Surrogate-model predictions

ZrO2 (P21/c), migration of interstitial Co, monoclinic, charge 0 by ML-r2SCAN => migration barrier 2.02 eV
Ge (Fd-3m), migration of interstitial chromium, diamond-cubic, charge 0 by estimated HSE06 => long-range migration barrier 0.6 eV
zinc-blende ZnS, As(i) in the -1 charge state by ML-estimated HSE06 => activation energy for migration 0.79 eV
SiC (F-43m), Sn migration by the interstitial mechanism, 3C, charge 0 by ML-estimated r2SCAN => migration barrier 2.25 eV